Surrogate-model predictions

surrogate r²SCAN+rVV10 predicts that HoHg(111) on TaNi3(010) has an ideal work of separation of 3.8 J/m2.
surrogate r²SCAN+rVV10 gives Pt2Si(100) on Fe(110) an ideal work of separation of 4.3 J/m2.
surrogate r²SCAN+rVV10 predicts that Ti2O(0001) on Pd3Sn(111) has an ideal work of separation of 4.7 J/m2.
surrogate r²SCAN+rVV10 predicts that MoP(10-10) on CuAu3(110) has an ideal work of separation of 2.2 J/m2.
surrogate r²SCAN+rVV10 predicts that BeSiN2(100) on Nb2O5(100) has an ideal work of separation of 2.5 J/m2.
surrogate r²SCAN+rVV10 predicts that PtIn2(111) on Ti2AlC(0001) has an ideal work of separation of 3 J/m2.
surrogate r²SCAN+rVV10 predicts that BaMoO4(001) on NdB3O6(10-1) has an ideal work of separation of 0.9 J/m2.
surrogate r²SCAN+rVV10 gives Cr3Si(100) on PdHg(101) an ideal work of separation of 2.8 J/m2.
surrogate r²SCAN+rVV10 predicts that TbMg(100) on Ta3N5(110) (remark: this method failed a lab check: work of separation) has an ideal work of separation of 3.1 J/m2.
surrogate r²SCAN+rVV10 gives IrGe(011) on Mg(0001) an ideal work of separation of 2.2 J/m2.
surrogate r²SCAN+rVV10 gives the interface between La(001) and B-terminated Ta2B(001) (remark: this method has passed no lab check, and failed one on pairs that react) an ideal work of separation of 2.8 J/m2.
surrogate r²SCAN+rVV10 gives Pd(001) on BaSO4(100) (baryte structure) (remark: this method failed a lab check: a work of adhesion's change between two substrates) an ideal work of separation of 0.6 J/m2.
surrogate r²SCAN+rVV10 predicts that Pm-3m TiIr3(100) on Pnma Ru2Si(001) has an ideal work of separation of 4.9 J/m2.
surrogate r²SCAN+rVV10 gives HfH2(112) on Rh(110) an ideal work of separation of 4.1 J/m2.
surrogate r²SCAN+rVV10 gives Ti2AlN(10-10) on LaZn(110) an ideal work of separation of 1.6 J/m2.
surrogate r²SCAN+rVV10 gives AgTcO4(112) on CaI2(0001) an ideal work of separation of 0.2 J/m2.
surrogate r²SCAN+rVV10 gives ScAl3(100) on InP(100) (remark: this method failed a lab check: work of separation) an ideal work of separation of 2.2 J/m2.
surrogate r²SCAN+rVV10 predicts that Rh(111) on V-ended V3Si(111) (A15 structure) (remark: this method has passed no lab check, and failed one on pairs that react) has an ideal work of separation of 5.3 J/m2.
surrogate r²SCAN+rVV10 predicts that Ag(100) on CaZn2As2(10-11) (remark: this method failed a lab check: work of separation) has an ideal work of separation of 1 J/m2.
surrogate r²SCAN+rVV10 gives P42/mnm CoGa3(111) on F-43m AlSb(111)A (remark: this method failed a lab check: work of separation) an ideal work of separation of 1.5 J/m2.
surrogate r²SCAN+rVV10 predicts that Hf3Si2(100) on HfC(100) has an ideal work of separation of 2.9 J/m2.
surrogate r²SCAN+rVV10 predicts that Ce(111) on ZrO2(101) (tetragonal zirconia structure) (remark: this method failed a lab check: a work of adhesion's change between two substrates) has an ideal work of separation of 1.7 J/m2.
surrogate r²SCAN+rVV10 gives RuAl(110) on Zr5Al3C(10-11) an ideal work of separation of 3.8 J/m2.
surrogate r²SCAN+rVV10 gives Cu(111) on Ba2PbO4(001) (remark: this method failed a lab check: work of separation) an ideal work of separation of 1.1 J/m2.